Surrogate-model predictions

| Formula | Method | Remark | Work of separation [J/m²] |
|---|---|---|---|
| LuIr2(111)/Li(110) stack | estimated r2SCAN+rVV10 | - | 2.79 |
| ScAlO3(100)/cubic ZrO2(110) stack | estimated r2SCAN+rVV10 | - | 2.28 |
| fcc Co(100)/Nb2B3(111) stack | estimated r2SCAN+rVV10 | - | 4.03 |
| Tl(0001) on a B-terminated ScB2(11−21) (aluminium diboride structure) substrate | estimated r2SCAN+rVV10 | this method has passed no lab check, and failed one on pairs that react | 1.44 |
| Ir2P(110)/TiRu(110) stack | estimated r2SCAN+rVV10 | - | 4.77 |
| Pbcn CaNb2O6(100) on Immm CsS(011) | estimated r2SCAN+rVV10 | - | 0.93 |
| Os(10-10)/IrSi(101) stack | estimated r2SCAN+rVV10 | - | 4.55 |
| CrO2(100)/LaMg(100) stack | estimated r2SCAN+rVV10 | - | 4.18 |
| Ba(110) on a MgAl2O4(001) (spinel structure) substrate | estimated r2SCAN+rVV10 | this method failed a lab check: a work of adhesion's change between two substrates | 0.5 |
| Fddd TiGe2(010) on C2/m ZnV2O6(10-1) | estimated r2SCAN+rVV10 | this method failed a lab check: work of separation | 1.13 |
| CuZn(110) on a WO3(−101) (monoclinic tungsten trioxide structure) substrate | estimated r2SCAN+rVV10 | this method failed a lab check: a work of adhesion's change between two substrates | 0.83 |
| Ru4Si3(001)/HfS2(0001) stack | estimated r2SCAN+rVV10 | this method failed a lab check: work of separation | 0.75 |
| P4/nmm ZrSiS(001) on Fd-3m LaRh2(111) | estimated r2SCAN+rVV10 | - | 1.78 |
| V(100)/Fe(110) stack | estimated r2SCAN+rVV10 | - | 4.77 |
| HfTe2(0001)/Zr(0001) stack | estimated r2SCAN+rVV10 | - | 1.67 |
| Ba(110) on a ZnAl2O4(001) (spinel structure) substrate | estimated r2SCAN+rVV10 | this method failed a lab check: a work of adhesion's change between two substrates | 1.46 |